Estimates, from a fitted model

Columns: ML-estimated band-gap energy [eV]; ML-estimated linear thermal expansion coefficient [10⁻⁶/K]; ML-estimated low-frequency dielectric constant; ML-estimated high-frequency dielectric constant; ML-estimated volume per atom V₀ [Å³]
Sn0.14Ga0.86Bi2Te4: 0.32 17.4 146 26.4 31.8
Ho2Ni3Ge3Bi6O21: 2.66 7.8 27.9 4.94 13.31
MgBi2Se4: 0.59 14.6 72 14.9 26.9
Cs2Cd0.18Zn5.82S7: 3.53 16.0 8.8 4.44 24.1
Cs3Bi0.4Sb1.6Cl9: 2.84 34.2 11.7 3.64 33.2
N2NiSi: 2.23 7.9 11.7 6.5 9.63
In2ZnSeO3: 2.09 9.4 12.0 5.1 15.39
RbCrCl2.9O0.1: 2.34 28.0 6.5 2.96 25.9
Bi13K9Se24: 0.82 21.1 48.7 11.3 30.5
Zn1.04Cu2.1Si0.336Sn0.144Ge0.48Se4: 1.47 9.8 11.2 8.2 21.7
Nd2Cl0.1Si1.9O7: 6.44 9.8 12.0 3.29 13.12
Sr2Ru0.91Fe0.09O4: 0.59 10.2 17.9 5.6 13.61
TlRbTe: 1.38 29.1 12.7 6.8 39.8
Nd0.1Gd0.9N: 1.28 9.1 43.2 10.3 15.63
Mg3O2: 3.18 13.6 10.9 4.46 11.48
Ag2In2SiSe4.5S1.5: 1.94 8.7 10.8 6.5 24.9